Compound	Method	Remark	Static dielectric constant
amorphous Fe67Si18Ti15 oxide	ML-DFT (r2SCAN)	a learned potential made the glass	13.2
amorphous Se-As-Sb (28 at.% As and 7 at.% Sb, balance Se)	ML-DFT (r2SCAN)	a learned potential made the glass	13.0
amorphous indium hafnium tin oxide (In₀.₇₁Hf₀.₁₇Sn₀.₁₂O₁.₆₄₅)	ML-DFT (r2SCAN)	a learned potential made the glass	16.8
amorphous In2O3–HfO2–SiO2–GeO2 (33.3 mol% In2O3, 41.3 mol% HfO2, 21.3 mol% SiO2, 4 mol% GeO2)	ML-DFT (r2SCAN)	a learned potential made the glass	14.5
amorphous Te-As-S (15 at.% As and 14 at.% S, balance Te)	ML-DFT (r2SCAN)	a learned potential made the glass	30.3
amorphous Ge-Se-Te-As (17 at.% Se, 13 at.% Te and 7 at.% As, balance Ge)	ML-DFT (r2SCAN)	a learned potential made the glass	24.2
amorphous Te-Sn-Ga-O (cation ratio Te:Sn:Ga = 83:10:7)	ML-DFT (r2SCAN)	a learned potential made the glass	20.1
amorphous Si-Y-Ge-Sb (38 at.% Y, 3 at.% Ge and 3 at.% Sb, balance Si)	ML-DFT (r2SCAN)	a learned potential made the glass	17.4
amorphous Zn32Ti26Zr22Al20 oxide	ML-DFT (r2SCAN)	a learned potential made the glass	18.5
amorphous Sn54Zn34W12 oxide	ML-DFT (r2SCAN)	a learned potential made the glass	15.0
amorphous AsS₉	ML-DFT (r2SCAN)	a learned potential made the glass	5.22
amorphous Si51Mg26Zn15La8 oxynitride with 38% N	ML-DFT (r2SCAN)	a learned potential made the glass	10.5
amorphous tantalum gallium hafnium oxide (Ta₀.₅₇Ga₀.₃Hf₀.₁₃O₂.₁₃₅)	ML-DFT (r2SCAN)	a learned potential made the glass	15.3
amorphous Zr46Al40Hf14 oxynitride with 27% N	ML-DFT (r2SCAN)	a learned potential made the glass	19.5
amorphous Si51Ca49 oxynitride with 29% N	ML-DFT (r2SCAN)	a learned potential made the glass	10.6
amorphous yttrium hafnium zirconium oxide (Y₀.₆₉Hf₀.₂₅Zr₀.₀₆O₁.₆₅₅)	ML-DFT (r2SCAN)	a learned potential made the glass	19.3
amorphous HfPTiON (30.2 at.% Hf, 4.9 at.% P, 2.6 at.% Ti, 31.1 at.% O and 31.1 at.% N)	ML-DFT (r2SCAN)	a learned potential made the glass	22.8
amorphous As10Se67S23	ML-DFT (r2SCAN)	a learned potential made the glass	7.5
amorphous (Ta₀.₆₉P₀.₃₁)₂O₅	ML-DFT (r2SCAN)	a learned potential made the glass	13.4
amorphous Se-Te-Ge-In (19 at.% Te, 14 at.% Ge and 4 at.% In, balance Se)	ML-DFT (r2SCAN)	a learned potential made the glass	13.2
amorphous lanthanum indium titanium oxide (La₀.₅₆In₀.₂₇Ti₀.₁₇O₁.₅₈₅)	ML-DFT (r2SCAN)	a learned potential made the glass	22.9
amorphous In-doped La₂O₃ (10 cation % In)	ML-DFT (r2SCAN)	a learned potential made the glass	25.6
amorphous tantalum yttrium barium oxide (Ta₀.₅₁Y₀.₃₃Ba₀.₁₆O₁.₉₃)	ML-DFT (r2SCAN)	a learned potential made the glass	17.3
amorphous Se-Sr-S-Te (28 at.% Sr, 21 at.% S and 17 at.% Te, balance Se)	ML-DFT (r2SCAN)	a learned potential made the glass	17.2